# Approximate values from a learned model for materials that may not exist (not simulated directly)

With ML-r2SCAN, we obtain for MgAu8Al2 in C2/m an interband contribution to ε2 at 1.5 eV of 27.7.

With ML-r2SCAN, we obtain for hexagonal IrZn15 in #187 an interband contribution to ε2 at 1.5 eV of 30.5.

With ML-r2SCAN, we obtain for tetragonal Ca2ScRh4As3 in #115 an interband contribution to ε2 at 1.5 eV of 17.7.

Calculations on hexagonal Zr5Sc10Al3CoAs2 in #189 with ML-r2SCAN yield an interband contribution to ε2 at 1.5 eV of 23.8.

Calculations on YSb in Ibam with ML-r2SCAN+rVV10 yield an interband contribution to ε2 at 1.5 eV of 12.5.

Calculations on orthorhombic La3PAs2 in #71 with ML-r2SCAN+rVV10 yield an interband contribution to ε2 at 1.5 eV of 8.6.

With ML-r2SCAN, we obtain for tetragonal W3Si4 in #107 an interband contribution to ε2 at 1.5 eV of 14.5.

With ML-r2SCAN, we obtain for hexagonal MnMgP in #189 an interband contribution to ε2 at 1.5 eV of 16.2.

Calculations on trigonal Cr2Fe8B5Rh5 in #147 with ML-r2SCAN yield an interband contribution to ε2 at 1.5 eV of 35.1.

With ML-r2SCAN, we obtain for orthorhombic BaPtSn2 in #63 an interband contribution to ε2 at 1.5 eV of 13.7.

With ML-r2SCAN+rVV10, we obtain for orthorhombic CoTe3 in #63 an interband contribution to ε2 at 1.5 eV of 24.2.

With ML-r2SCAN, we obtain for rhombohedral Y3Co7Cu2 in #166 an interband contribution to ε2 at 1.5 eV of 30.3.

Calculations on monoclinic Sc2Mg3Pd3 in #6 with ML-r2SCAN yield an interband contribution to ε2 at 1.5 eV of 18.1.

With ML-r2SCAN+rVV10, we obtain for Cs2Mo2As3C14 in P-3 an interband contribution to ε2 at 1.5 eV of 2.22.

With ML-r2SCAN, we obtain for tetragonal Ba2Mg4In3Al in #115 an interband contribution to ε2 at 1.5 eV of 12.4.

Calculations on tetragonal ZrMo2Rh9 in #123 with ML-r2SCAN yield an interband contribution to ε2 at 1.5 eV of 59.8.

Calculations on Zr4NbGa3 in I4/mcm with ML-r2SCAN yield an interband contribution to ε2 at 1.5 eV of 24.8.

With ML-r2SCAN, we obtain for cubic SnBi24Sb7Se16 in #216 an interband contribution to ε2 at 1.5 eV of 20.0.

With ML-r2SCAN, we obtain for Y30Ti2Si3S25 in C2/m an interband contribution to ε2 at 1.5 eV of 10.8.

Calculations on tetragonal TmPtCuAl2 in #107 with ML-r2SCAN yield an interband contribution to ε2 at 1.5 eV of 21.0.

Calculations on Y2NbGa9 in P4/mmm with ML-r2SCAN yield an interband contribution to ε2 at 1.5 eV of 28.9.

Calculations on Cr2RhBi in Amm2 with ML-r2SCAN yield an interband contribution to ε2 at 1.5 eV of 26.0.

Calculations on tetragonal RhPd4Pt5 in #123 with ML-r2SCAN yield an interband contribution to ε2 at 1.5 eV of 30.9.

Calculations on tetragonal Ac2Ru5Ga9 in #139 with ML-r2SCAN yield an interband contribution to ε2 at 1.5 eV of 23.6.